Machine-learning estimates for materials that may not exist:

crystal, symmetry, case, method, result
V2Hg2C, P-3m1, -, ML-DFT-r2SCAN, Young modulus 131 GPa
CrPt₁₂, "I4/mmm, tetragonal", -, ML-DFT-r2SCAN, phonon cut-off frequency ν_max 220 1/cm
Cu₂GeNiO₅, "P1, triclinic", -, ML-r2SCAN+U, largest atom-resolved magnetic moment 1.68 Bohr magnetons
LaRhZn₄, "Pmma, orthorhombic", -, ML-DFT-r2SCAN, Debye velocity 2.33 km/s
B₃CoRu₄, "I4/mcm, tetragonal", -, ML-DFT-PBEsol, min(E_non-FM) − E_FM -2 meV per magnetic atom
BiK₃S₃, "P2₁3, cubic", -, ML-r2SCAN + spin-orbit coupling, energy separation of the spin-split conduction bands 13.6 meV
Hf₂N₂Se, "P3̄m1, trigonal", -, ML-DFT-r2SCAN, highest infrared intensity among the vibrational modes 4509 km/mol
MgMoC2, P63/mmc, -, ML-r2SCAN + spin-orbit coupling, energy separation of the spin-split conduction bands 0.0 meV
In₂Pb₂S₅Se₄Si, "P1̄, triclinic", T/K = 300, ML-r2SCAN+rVV10, median speed of heat-carrying phonons 1.33 km/s
(C₆H₁₀N₂)I₂, "P1̄, triclinic", -, ML-r2SCAN+rVV10 shifted to the HSE06 gap, double refraction at long wavelengths 0.28
AgCo₂Ti₃, "P4/mmm, tetragonal", -, ML-DFT-r2SCAN, ε″(633 nm) 15.9
Fe2O(VO4), Cm, -, ML-DFT-r2SCAN, largest atom-resolved magnetic moment 3.79 Bohr magnetons
AuMgNiSr, "R3m, rhombohedral", -, ML-DFT-r2SCAN, ε_2^inter(1.5 eV) 16.0
Cu₅Sc, "Cmmm, orthorhombic", -, ML-DFT-r2SCAN, ρλ figure of merit along the worst transport axis 13.2 ×10⁻¹⁶ Ω m²
OScZnZr₂, "Fmmm, orthorhombic", -, ML-DFT-r2SCAN, cohesive energy of the solid 5.31 eV atom⁻¹
RhIrS4, P21/c, -, ML-DFT-r2SCAN, D(E_F) 0.470 per eV per atom